We used a machine-learned model to estimate what the named method would give for every value below; these are not calculations or measurements. Some random noise has been added.

Surrogate r2SCAN relaxed interfacial work of separation for Sr(001)/YSi(010) (CrB structure) with an amount of O equivalent to 1/2 ML between film and substrate (remark: not checked against measurements): 1.1 J/m².
Based on surrogate HSE06, the binding energy (drop in energy from two distant neutral defects to one neutral pair) for La at a site normally held by Ge and Ag occupying one Ge site on neighbouring sites in germanium is estimated at 1.7 eV.
According to surrogate HSE06, the interstitial trapping energy (energy before capture minus energy after, neutral charge states throughout) for the Ti_i defect added to a single Ga3V defect in germanium equals 2.40 eV.
The entry for a single SeNV defect in germanium records the surrogate HSE06 total binding energy (fully separated minus clustered, neutral charge states throughout) as 3.95 eV.
We report the surrogate r2SCAN segregation energy (best interface site versus semiconductor bulk, negative values favour pile-up) for the Nb3Ga/Ge(110) heterointerface hosting Sc at an interstitial site (remark: an idealized interface) as -2.18 eV.
As for interstitial Ti paired with Si substituting for S at nearest-neighbour distance in ZnS (F-43m), the pairing energy (isolated neutral defects minus neutral pair, positive if bound) with surrogate HSE06 comes out at 5.3 eV.
Checked the surrogate r2SCAN segregation energy per dopant atom for interstitial C in the interfacial region of Zn/Si(110) (remark: an idealized interface) and got about -1.7 eV.
When the nearest-neighbour pair of As substituting for O and Ge on the Sn sublattice in SnO (P4/nmm) is treated with surrogate HSE06, the neutral complex binding energy is 0.72 eV.
Result for Fe at a site normally held by Si paired with one Mo atom in place of a host Si atom at nearest-neighbour distance in SiC (P63mc), surrogate HSE06 level, binding energy (separated minus paired, all defects neutral): about 0.9 eV.
Q: What is the surrogate r2SCAN minimum segregation energy (interface minus semiconductor interior, at the most favourable site) for a substitutional Ge atom at the Ta2B/Si(110) interface (remark: an idealized interface)? A: -0.14 eV.
For a system consisting of Au at a site normally held by Mo paired with an interstitial H atom at nearest-neighbour distance in bulk 2H-MoS2, the surrogate HSE06 association energy (energy released on pairing, with all species neutral) is about 1.9 eV.
For α-MoB-type MoB(110) coated with Sn(100), with 10.7 atoms/nm² of O at the boundary (remark: this method has passed no lab check, and failed one on pairs that react), the surrogate r2SCAN+rVV10 relaxed interfacial work of separation is about 1.0 J/m².
For Na at a site normally held by Zn adjacent to substitutional W on the Zn site in ZnTe (F-43m), the pair stabilization energy (energy saved by combining two neutral defects into a neutral complex) at the surrogate HSE06 level of theory is 2.42 eV.
Applied to the 1NN complex of one Pd atom in an interstitial position with O at an interstitial site in Ge, surrogate HSE06 gives the neutral complex binding energy as 0.8 eV.
Our surrogate r2SCAN estimate of the relaxed work of separation (cost per unit area of detaching the film, with the impurity on the more favourable face) for CuPd(110) deposited over O impurities at 4.5e14 cm⁻² on HfO2(101) (tetragonal zirconia structure) (remark: not checked against measurements) is 0.81 J/m2.
